# Machine-learning estimates

Compound & Space group & Case & Theory & Remark & Result \\
\hline
Be3AlH9 & #9 & - & ML-HSE & - & estimated band gap 5.38 eV \\
Sr2ScCr2Ag5S9 & Pm & - & ML-r²SCAN and HSE06 & - & electronic permittivity 6.89 \\
ZrGe2O6 & #15 & (112) face & ML-r²SCAN & - & surface energy 0.96 J/m2 \\
MgSi2B2O8 & #146 & - & ML-r²SCAN & - & hole mass 6.4 m_e \\
amorphous Y0.78Al0.22O1.5 & - & - & ML-r²SCAN+rVV10 & a learned potential made the glass & formation energy -3.71 eV/atom \\
Rb2CuF5 & #62 & T/K = 300 & ML-r²SCAN & - & isotopically pure lattice thermal conductivity 0.93 W/(m K) \\
Mn4AuB4 & Immm & - & ML-r²SCAN & - & phonon-limited resistivity at 300 K 41.3 μΩ cm \\
MgAl2GeC3 & #62 & - & ML-r²SCAN & - & bulk modulus 154 GPa \\
SrMgSiO4 & #62 & - & ML-HSE06 with spin-orbit coupling where it matters, over all directions & - & mean electron effective mass 0.44 m_e \\
Ga3WN5 & #4 & - & ML-HSE06, on the structure from r²SCAN+rVV10 & - & electronic permittivity in HSE06 5.70 \\
PbZr0.25Ge0.75O3/KTa0.25Nb0.75O3 on SbLuO3(001) & - & - & an ML model of a dielectric-dependent hybrid with spin–orbit coupling & this method failed a lab check & electron barrier from the first layer into the second -0.62 eV \\
Au2AgIn2 & R-3m & (10-11) surface & ML-r²SCAN & - & work function 4.32 eV \\
CuAu2TaSe4 & #111 & interstitial tantalum diffusion, ion charge: 1, path: the easiest & ML-r²SCAN on a learned potential's paths & - & migration barrier 1.36 eV \\
V3Ir5 & #65 & neutral vanadium vacancy (Vac_{V}), V-rich & ML-r²SCAN & - & formation energy 2.87 eV \\
amorphous Si87Al9Zr4 oxynitride with 66% N & - & - & ML-r²SCAN+rVV10 & a learned potential made the glass & formation energy -1.68 eV/atom \\
copper & - & W in dilute solid solution & ML-r²SCAN & - & heat of solution from its element 2.58 eV \\
I4/mcm Pt3Ge(112) on P4/nmm CaHCl(001) & - & - & ML-r²SCAN+rVV10 with HSE06 band edges & this method failed a lab check & electron barrier 2.45 eV \\
interface of GaAsSb (Sb fraction 0.75) with InP, pseudomorphic on In0.535Al0.465As(110) & - & - & ML-HSE06 with spin–orbit coupling & this method failed a lab check & electron barrier from the first layer into the second -0.34 eV \\
LaIr5 on a c-BN(001) substrate & - & - & ML-r²SCAN & - & interface energy 3.14 J/m² \\
HfTe2–monolayer ZrNCl interface & - & - & ML-r²SCAN+rVV10 with HSE06 band edges & this method failed a lab check & electron barrier 0.32 eV \\
LaTbScAlO6 & Fdd2 & - & ML-evGW0 & 4f levels left out & estimated band gap 6.94 eV \\
MgZn4Se5 & #156 & - & ML-DD-r²SCANH with spin-orbit coupling & - & estimated band gap 2.87 eV \\
Y7H2O7F5 & #160 & (0001) face, from the bulk band edges & ML-r²SCAN & - & ionization energy 5.67 eV \\
interface between a-Zr0.6Dy0.4O1.54N0.17 and GaN & - & - & ML-r²SCAN with hybrid band edges & a learned potential made the glass; this method failed a lab check; 4f levels left out & electron barrier 1.26 eV \\